{"compound": "intermetallic Ir2MnGa", "space_group": "I4/mmm", "method": "ML-DFT-r2SCAN", "crystallographic density D_x [g/cm³]": 15.4}
{"compound": "titanium zirconium cobalt antimonide TiZrCo2Sb2", "space_group": "Pm", "method": "ML-DFT-r2SCAN", "crystallographic density D_x [g/cm³]": 7.82}